# Predictions of a model fitted to DFT for possibly hypothetical materials (not calculations)

orthorhombic CaMnSiO4 (Cmcm) / ML-r2SCAN+U / phonon contribution to the Helmholtz free energy (T = 298 K) 51 meV/atom
GeS2 (P-1) / ML-r2SCAN+rVV10 / phonon contribution to the Helmholtz free energy (T = 298 K) -5 meV/atom
orthorhombic SrSnSe3 (Pnma) / ML-r2SCAN+rVV10 / phonon contribution to the Helmholtz free energy (T = 298 K) -44 meV/atom
tetragonal Zr3Au4Sn4 (I-42m) / ML-r2SCAN meta-GGA / phonon contribution to the Helmholtz free energy (T = 298 K) -41 meV/atom